Properties predicted by machine learning for real and hypothetical materials (not first-principles results)

formula; space group; system; theory; remark; result
monoclinic Zr₂CrFe₃O₄F₁₂; Cm; -; ML-DFT-HSE06; -; predicted band gap 3.5 eV
orthorhombic Cu₂SrSiSe₄; P2₁2₁2; Al atom occupying a Sr lattice site, in the growth that favours it most; ML-r2SCAN with HSE06 band edges; further charges may be stable; formation energy with Fermi level in mid gap 2.1 eV
Cu6HgGeS8; F-43m; -; ML-DFT-HSE06; -; formation energy -0.3 eV per atom
CrAsS; P213; -; ML-DFT-r2SCAN; without LO-TO splitting; highest zone-center phonon 361 cm⁻¹
monoclinic Hg₁₀Ag₃In₅Li₂Te₂₀; C2/c; temperature: 300; ML-r2SCAN+rVV10; -; mean lattice thermal conductivity with one isotope of each element at 300 K by the Boltzmann equation in r2SCAN 0.32 W/(m K)
Pb4Ti2Sb2O13; P1; -; ML-r2SCAN+rVV10; -; hole mass 1.6 m_e
Ba3SrYTaO12; P21/c; at 300 K; ML-DFT-r2SCAN; -; isotopically pure lattice thermal conductivity 1.4 W/(m K)
ScTiSi; Pnma; neutral Ti vacancy, Ti-rich; ML-DFT-r2SCAN; -; formation energy 2.4 eV
film of P₂O₅ on Si₃Ge; -; -; ML-r2SCAN with hybrid band edges; "a learned potential made the glass; this method failed a lab check"; electron barrier 4.0 eV
amorphous Fe87B7Si6; -; -; ML-DFT-r2SCAN; a learned potential made the glass; formation energy 0.1 eV/atom
orthorhombic Ag₂ZnSc; Pmmn; -; ML-DFT-r2SCAN; -; bulk modulus 95 GPa
monoclinic Ag₃Pd₆Ge; P2₁/m; (311̄)-oriented surface; ML-DFT-r2SCAN; -; surface energy 1.3 J/m²
monoclinic C₁₅H₁₄N₂O₅W; P2₁; -; ML-r2SCAN+rVV10; -; hole mass 10 m_e
NiAl on GaP(001); -; -; ML-DFT-r2SCAN; -; interface energy 1.3 J/m²
triclinic C₁₃H₁₄N₆O₆; P1̄; -; ML-DFT-r2SCAN; -; static dielectric constant 4.5
rhombohedral RhIn₂V₂Th₂N; R3̄m; -; ML-DFT-r2SCAN; -; plasma frequency 1.8 eV